- RaCa3O4 [Cmmm], (130) surface, from the bulk band edges: ML-HSE06 ionization energy 4.09 eV
- Ti3Ba2S8 [C2/m], (0 1 0) surface, from the bulk band edges: ML-HSE06 ionization energy 5.59 eV
- trirutile MgSb2O6, (1 1 0) surface, from the bulk band edges: ML-r²SCAN ionization energy 8.47 eV
- AgGa5Te3Se2S [P-1], (1 0 1) surface, from the bulk band edges: ML-HSE06 ionization energy 5.54 eV
- SrZr4As6O24 [R-3], (10-14) surface, from the bulk band edges: ML-HSE06 ionization energy 8.52 eV
- NbCaF7 [P21/m], (1 1 -1) surface, from the bulk band edges: ML-r²SCAN ionization energy 10.06 eV
- ordered Mg0.75Cd0.25Te [P-43m], (1 0 0) surface, from the bulk band edges: ML-r2SCAN+rVV10 ionization energy 6.92 eV
- BeKAs [C2/m], (0 0 1) surface, from the bulk band edges: ML-r²SCAN ionization energy 1.72 eV
- AuBa3O4 [I4/mmm], (1 1 6) surface, from the bulk band edges: ML-r²SCAN ionization energy 2.81 eV
- delafossite-type CuNdO2, (01-15) surface, from the bulk band edges: ML-r²SCAN (remark: 4f levels left out) ionization energy 4.60 eV
- TaSc2LiN4 [Fmm2], (2 1 0) surface, from the bulk band edges: ML-HSE06 ionization energy 4.56 eV
- Cu2BaS2 [P-3m1], (10-11) surface, from the bulk band edges: ML-HSE06 ionization energy 3.99 eV
- SnMnCa [P4/nmm], (0 0 1) surface, from the bulk band edges: ML-r²SCAN ionization energy 2.59 eV
- LuVO4 [C2/c], (001) surface, from the bulk band edges: ML-r2SCAN+U ionization energy 7.85 eV
- CoZn2V3Tl2KCl18 [P63/m], (10-10) surface, from the bulk band edges: ML-r2SCAN+rVV10 ionization energy 6.26 eV
- Sr2BN2F [Pnma], (1 0 0) surface, from the bulk band edges: ML-r²SCAN ionization energy 3.17 eV